Machine-learning estimates, not calculations

According to ML-DFT (r2SCAN), interstitial vanadium diffusion in ZnTe (q=+2) has a migration barrier of 1.27 eV. At the estimated DFT (r2SCAN) level, H migration by the vacancy mechanism in SiC [P63mc] (4H, on Si's site, paired with a vacancy of Si, charge -1) shows a migration barrier of 4.4 eV. According to estimated DFT (r2SCAN), migration of the C_O–V_O pair in rutile GeO2 [P4_2/mnm, No. 136] (q=0) has a migration barrier of 2.87 eV. According to ML-predicted DFT (r2SCAN), migration of the Sr_Al–V_Al pair in corundum Al2O3 [R-3c, No. 167] (q=-4) has a migration barrier of 2.69 eV. At the ML-estimated hybrid DFT (HSE06) level, Cr migration by the interstitial mechanism in ZrO2 [P21/c] (monoclinic, charge +2) shows a migration barrier of 2.71 eV. According to estimated DFT (r2SCAN), Pt migration by the interstitial mechanism in GaSb [F-43m] (zinc-blende, charge +2) has a migration barrier of 0.78 eV. According to ML-hybrid DFT (HSE06), interstitial Ge diffusion in β-Ga2O3 [C2/m, No. 12] (q=0) has a migration barrier of 0.41 eV. According to ML-predicted DFT (r2SCAN), Cr migration by the interstitial mechanism in TiO2 [P42/mnm] (rutile, charge +6) has a migration barrier of 0.89 eV. According to surrogate DFT (r2SCAN), migration of the P_Ti–V_Ti pair in C54 TiSi2 [Fddd, No. 70] has a migration barrier of 3.88 eV. According to surrogate DFT (r2SCAN), Cl migration by the vacancy mechanism in Y2O3 [Ia-3] (bixbyite, on O's site, paired with a vacancy of O, charge +1) has a migration barrier of 2.66 eV. At the estimated DFT (r2SCAN) level, interstitial W diffusion in bixbyite In2O3 [Ia-3, No. 206] (q=+3) shows a migration barrier of 1.67 eV. At the surrogate DFT (r2SCAN) level, migration of the As_O–V_O pair in tetragonal SrTiO3 [I4/mcm, No. 140] (q=+1) shows a migration barrier of 1.36 eV. According to ML-DFT (r2SCAN), migration of the O_N–V_N pair in β-Si3N4 [P6_3/m, No. 176] (q=0) has a migration barrier of 5.09 eV. At the estimated DFT (r2SCAN) level, Br migration by the vacancy mechanism in AlAs [F-43m] (zinc-blende, on As's site, paired with a vacancy of As, charge -1) shows a migration barrier of 2.79 eV. At the surrogate DFT (r2SCAN) level, interstitial Co diffusion in zinc-blende ZnS [F-43m, No. 216] (q=0) shows a migration barrier of 0.45 eV. At the surrogate hybrid DFT (HSE06) level, Cr migration by the interstitial mechanism in WS2 [P63/mmc] (bulk 2H, charge +1) shows a migration barrier of 0.87 eV. According to surrogate DFT (r2SCAN), interstitial Fe diffusion in MgO (q=+1) has a migration barrier of 0.27 eV. According to ML-predicted DFT (r2SCAN), migration of the S_As–V_As pair in GaAs (q=-1) has a migration barrier of 2.83 eV. At the surrogate DFT (r2SCAN) level, Ti migration by the interstitial mechanism in InP [F-43m] (zinc-blende, charge 0) shows a migration barrier of 1.17 eV. According to estimated DFT (r2SCAN), migration of the Ta_La–V_La pair in hexagonal La2O3 [P-3m1, No. 164] (q=-3) has a migration barrier of 2.16 eV. At the ML-predicted hybrid DFT (HSE06) level, interstitial S diffusion in α-quartz SiO2 [P3_221, No. 154] (q=+2) shows a migration barrier of 0.99 eV. At the ML-predicted DFT (r2SCAN) level, interstitial Cr diffusion in monoclinic HfO2 [P2_1/c, No. 14] (q=+1) shows a migration barrier of 2.9 eV. According to estimated DFT (r2SCAN), Y migration by the interstitial mechanism in GaP [F-43m] (zinc-blende, charge +3) has a migration barrier of 1.7 eV. According to ML-estimated DFT (r2SCAN), interstitial Hf diffusion in Ge (q=+4) has a migration barrier of 1.46 eV.